{"compound": "Ga₅Cu₃Y", "space_group": "Pnma", "method": "ML-r²SCAN, from the Fermi surface", "average plasma frequency [eV]": 4.07}
{"compound": "Au₃InBa₂Si₄", "space_group": "P4̄m2", "method": "ML-r2SCAN", "plasma frequency [eV]": 4.11}
{"compound": "AlCu₃Ag₄Sr₂", "space_group": "P4̄m2", "method": "ML-r2SCAN", "plasma frequency [eV]": 4.98}
{"compound": "VPd2Pt5", "space_group": "Pbam", "method": "ML-r2SCAN", "plasma frequency [eV]": 3.79}
{"compound": "Ni₃Ga₇YLaCa₂", "space_group": "P6̄m2", "method": "ML-r2SCAN", "plasma frequency [eV]": 3.62}
{"compound": "Sr₆Sb₂PS", "space_group": "P2₁/c", "method": "ML-r²SCAN+rVV10", "plasma frequency [eV]": 1.05}
{"compound": "Ni₂Rh₃V", "space_group": "P4/mmm", "method": "ML-r2SCAN", "plasma frequency [eV]": 4.83}
{"compound": "Zn₂AuCa₅", "space_group": "Pbam", "method": "ML-r2SCAN", "plasma frequency [eV]": 2.83}
{"compound": "Y2CoGa2", "space_group": "P-6m2", "method": "ML-r2SCAN", "plasma frequency [eV]": 2.41}
{"compound": "Ga₃Mo₄Y₂C₃", "space_group": "C2/c", "method": "ML-r2SCAN", "plasma frequency [eV]": 2.16}
{"compound": "AlCo₄Ti", "space_group": "F4̄3m", "method": "ML-r2SCAN", "plasma frequency [eV]": 3.51}
{"compound": "Sc₄Ti₁₀P₃Ir₄", "space_group": "Cmme", "method": "ML-r2SCAN", "plasma frequency [eV]": 1.85}
{"compound": "ZnCrSc₂C", "space_group": "P4/mmm", "method": "ML-r2SCAN", "unscreened plasma frequency ω_p from the r²SCAN functional [eV]": 2.83}
{"compound": "IrLaCaO₆", "space_group": "P3̄1c", "method": "ML-r2SCAN", "plasma frequency [eV]": 0.96}
{"compound": "Sn₂RhNiBa", "space_group": "I4̄m2", "method": "ML-r2SCAN", "plasma frequency [eV]": 3.99}
{"compound": "BiTi2O2", "space_group": "I4/mmm", "method": "ML-r2SCAN", "plasma frequency [eV]": 3.79}
{"compound": "AuSc₃O", "space_group": "I4/mcm", "method": "ML-r2SCAN", "plasma frequency [eV]": 1.69}
{"compound": "ZnCoNb", "space_group": "Amm2", "method": "ML-r2SCAN", "plasma frequency [eV]": 2.24}
{"compound": "Fe2Co9Ru", "space_group": "P-3m1", "method": "ML-r2SCAN", "plasma frequency [eV]": 5.37}
{"compound": "Pt₃MoGe", "space_group": "P1̄", "method": "ML-r2SCAN", "plasma frequency [eV]": 3.04}
{"compound": "BiRh₄Y₄", "space_group": "C2/m", "method": "ML-r2SCAN", "plasma frequency [eV]": 2.80}
{"compound": "Pd₄AsS₇", "space_group": "P1", "method": "ML-r2SCAN", "plasma frequency [eV]": 1.80}
{"compound": "Cu₆Al₄CaSr", "space_group": "Cmmm", "method": "ML-r2SCAN", "plasma frequency [eV]": 4.94}
{"compound": "Ba2Sr3Al12Ge6Pt", "space_group": "Pmm2", "method": "ML-r2SCAN", "plasma frequency [eV]": 2.72}
{"compound": "KTe₂O₆", "space_group": "Fd3̄m", "method": "ML-r2SCAN", "plasma frequency [eV]": 2.23}
{"compound": "Rb3Cu2Br2Cl5", "space_group": "I4/mmm", "method": "ML-r²SCAN+rVV10", "plasma frequency [eV]": 1.71}
{"compound": "PtMo₂C₂", "space_group": "I4/mmm", "method": "ML-r2SCAN", "plasma frequency [eV]": 5.40}
{"compound": "Mo₃Nb₃Ti₂", "space_group": "Immm", "method": "ML-r²SCAN, from the Fermi surface", "average plasma frequency [eV]": 5.61}
{"compound": "ZrGa4Ni2Ge2", "space_group": "C2/m", "method": "ML-r2SCAN", "plasma frequency [eV]": 4.18}
{"compound": "AuZnCoLa₂", "space_group": "Cmcm", "method": "ML-r2SCAN", "plasma frequency [eV]": 2.58}
{"compound": "Hf3Pt12Zn", "space_group": "P4/mmm", "method": "ML-r2SCAN", "plasma frequency [eV]": 3.00}
{"compound": "Sr6Rh2Sn", "space_group": "Immm", "method": "ML-r2SCAN", "plasma frequency [eV]": 1.78}